Machine-learning estimates, not calculations

cubic TiN(100)/cubic RbMnF3(100) junction by ML-r2SCAN+rVV10 (remark: this method failed a lab check: work of separation) => work of separation 1.8 J m⁻²
NiAs-type RhTe(10-10)/tetragonal BiOBr(001) junction by ML-r2SCAN+rVV10 (remark: this method failed a lab check: work of separation) => work of separation 0.2 J m⁻²
hexagonal PtSb(10-11)/orthorhombic V3B4(001) junction by ML-r2SCAN+rVV10 => work of separation 3.8 J m⁻²
orthorhombic ZrSi(010)/defect chalcopyrite ZnAl2Se4(100) junction by ML-r2SCAN+rVV10 (remark: this method failed a lab check: work of separation) => work of separation 0.6 J m⁻²
fcc Au(111)/layered antiperovskite Na4OI2(001) junction by ML-r2SCAN+rVV10 (remark: this method failed a lab check: work of separation) => work of separation 0.4 J m⁻²
MoSi2-type TaNi2(112)/orthorhombic Na2PtO2(001) junction by ML-r2SCAN+rVV10 (remark: this method failed a lab check: work of separation) => work of separation 2.3 J m⁻²
hexagonal Mg(0001)/rock-salt LaBi(100) junction by ML-r2SCAN+rVV10 => work of separation 0.9 J m⁻²
Pnnm CuSe2(010) on I4/mmm Gd2BiO2(101) by ML-r2SCAN+rVV10 => work of separation 1.3 J m⁻²
cubic TiN(100)/rock-salt InTe(110) junction by ML-r2SCAN+rVV10 => work of separation 1 J m⁻²
interface between Ca(111) and spinel-type ZnGa2O4(001) by ML-r2SCAN+rVV10 (remark: this method failed a lab check: a work of adhesion's change between two substrates) => work of separation 1.9 J m⁻²
bcc Mo(110)/hexagonal LiO(10-12) junction by ML-r2SCAN+rVV10 (remark: this method failed a lab check: work of separation) => work of separation 6.8 J m⁻²
cubic MgAg(100)/cubic Fe(110) junction by ML-r2SCAN+rVV10 => work of separation 2.8 J m⁻²
cubic SrTl(110)/tetragonal BaTiO3(100) junction by ML-r2SCAN+rVV10 (remark: this method failed a lab check: work of separation) => work of separation 1.7 J m⁻²
cubic YIr2(100)/cubic MgAu(100) junction by ML-r2SCAN+rVV10 => work of separation 2.9 J m⁻²
hexagonal WSe2(0001)/orthorhombic SrZnO2(100) junction by ML-r2SCAN+rVV10 => work of separation 0.3 J m⁻²
tetragonal NbPd3(112)/hexagonal MoN(11-20) junction by ML-r2SCAN+rVV10 => work of separation 4 J m⁻²
Im-3m Nb(110) on Fm-3m SnTe(100) by ML-r2SCAN+rVV10 (remark: this method failed a lab check: work of separation) => work of separation 2.7 J m⁻²
cubic LaH2(110)/cubic BaSe(100) junction by ML-r2SCAN+rVV10 (remark: this method failed a lab check: work of separation) => work of separation 0.6 J m⁻²
β-Ta2N(0001)/cubic MgAg(110) junction by ML-r2SCAN+rVV10 => work of separation 3 J m⁻²
Fm-3m SrCl2(111) on P3121 GeO2(10-11) by ML-r2SCAN+rVV10 => work of separation 0.7 J m⁻²
cubic SrHg(110)/FeB-type ZrGe(110) junction by ML-r2SCAN+rVV10 => work of separation 1.6 J m⁻²
rhombohedral Bi(01-12)/orthorhombic BaH2(100) junction by ML-r2SCAN+rVV10 (remark: this method failed a lab check: work of separation) => work of separation 0.6 J m⁻²
cubic ScSb(100)/hcp Os(0001) junction by ML-r2SCAN+rVV10 => work of separation 2.7 J m⁻²
Cmmm Ta5B6(010) on Fm-3m Ir(100) by ML-r2SCAN+rVV10 => work of separation 6.4 J m⁻²
hexagonal HfB2(11-20)/orthorhombic Si2N2O(110) junction by ML-r2SCAN+rVV10 (remark: this method failed a lab check: work of separation) => work of separation 2.6 J m⁻²
tetragonal CuAu(110)/fcc Al(110) junction by ML-r2SCAN+rVV10 => work of separation 2.6 J m⁻²
cubic LaRu2(100)/TaN(10-10) [P-6m2] junction by ML-r2SCAN+rVV10 => work of separation 2.6 J m⁻²
bcc Nb(110)/tetragonal BaSe3(100) junction by ML-r2SCAN+rVV10 (remark: this method failed a lab check: work of separation) => work of separation 3.5 J m⁻²
I41/amd BaCu2O2(100) on Cm ScAl3N4(010) [wurtzite (11-20)] by ML-r2SCAN+rVV10 => work of separation 2.1 J m⁻²
interface between NiAl(110) and spinel-type ZnGa2O4(001) by ML-r2SCAN+rVV10 (remark: this method failed a lab check: a work of adhesion's change between two substrates) => work of separation 1.2 J m⁻²
cubic TmMg(100)/orthorhombic HfTe5(010) junction by ML-r2SCAN+rVV10 => work of separation 2.4 J m⁻²
rock-salt TbTe(100)/cubic Nb3Al2C(100) junction by ML-r2SCAN+rVV10 => work of separation 1.7 J m⁻²